Estimates for ideal, clean interfaces

At the ML-estimated r²SCAN+rVV10 level, Im-3m Na(110)/Fm-3m Cs2SnCl6(110) (remark: this method failed a lab check: work of separation) shows a separation work of 1.16 J/m2.